Estimated by a model fitted to DFT

When cubic Ti3AlC (100)/cubic LaSb (100) is calculated with surrogate r2SCAN+rVV10, the interfacial work of separation is 1.6 J m-2.
When cubic Mo (111)/hexagonal AuSn (0001) is calculated with surrogate r2SCAN+rVV10, the interfacial work of separation is 3.9 J m-2.
We ran surrogate r2SCAN+rVV10 on R-3 YI3(0001) on R-3 BiI3(0001) and found that its interfacial work of separation is 0.2 J m-2.
When I41/amd Sn(100) on P6/mmm ThIr5(11-21) is calculated with surrogate r2SCAN+rVV10, the interfacial work of separation is 3.1 J m-2.
We ran surrogate r2SCAN+rVV10 on cubic ThTe (111)/orthorhombic Li2PdO2 (011) (remark: this method failed a lab check: work of separation) and found that its interfacial work of separation is 2.4 J m-2.
We ran surrogate r2SCAN+rVV10 on cubic PdGa (100)/tetragonal BaHI (001) (remark: this method failed a lab check: work of separation) and found that its interfacial work of separation is 0.5 J m-2.
We ran surrogate r2SCAN+rVV10 on Fm-3m Ag(111) on I41md NbP(001) and found that its interfacial work of separation is 2.9 J m-2.
When monoclinic MoTe2 (001)/hexagonal Cd (10-11) is calculated with surrogate r2SCAN+rVV10, the interfacial work of separation is 0.8 J m-2.
When orthorhombic Rb2S3 (010)/tetragonal ZnAl2Se4 (100) is calculated with surrogate r2SCAN+rVV10, the interfacial work of separation is 0.3 J m-2.
We ran surrogate r2SCAN+rVV10 on P63/mmc Ru(10-10) on Fm-3m Cu(110) and found that its interfacial work of separation is 3.8 J m-2.
We ran surrogate r2SCAN+rVV10 on hexagonal CaIn2P2 (0001)/cubic SrCl2 (110) and found that its interfacial work of separation is 0.6 J m-2.
We ran surrogate r2SCAN+rVV10 on a film of Sb (0001) on HfN (110) (remark: this method has passed no lab check, and failed one on pairs that react) and found that its interfacial work of separation is 1.6 J m-2.
When cubic LaSe (100)/hexagonal SrAgP (10-14) is calculated with surrogate r2SCAN+rVV10 (remark: this method failed a lab check: work of separation), the interfacial work of separation is 0.9 J m-2.
When trigonal SiO2 (10-10)/tetragonal Ba2ZnN2 (110) is calculated with surrogate r2SCAN+rVV10, the interfacial work of separation is 3.3 J m-2.
We ran surrogate r2SCAN+rVV10 on I41/amd Sn(100) on Cmcm SrSn(001) and found that its interfacial work of separation is 1 J m-2.
When cubic Ag (110)/rhombohedral KPrO2 (0001) is calculated with surrogate r2SCAN+rVV10 (remark: this method failed a lab check: work of separation), the interfacial work of separation is 0.5 J m-2.